ML estimates for possibly hypothetical materials (not calculations)

Within ML-DFT (r2SCAN), the (10-10) surface of MnTa3C2 (P63/mmc) is found to have a specific surface energy of 2.4 J m⁻².

KTa0.75Nb0.25O3/Ba0.5Sr0.5HfO3 on Ba0.5Sr0.5ZrO3(001) was studied in an ML model of a dielectric-dependent hybrid + spin-orbit coupling (remark: this method failed a lab check), where its valence-band edge of KTa0.75Nb0.25O3 above that of Ba0.5Sr0.5HfO3 equals 0.6 eV.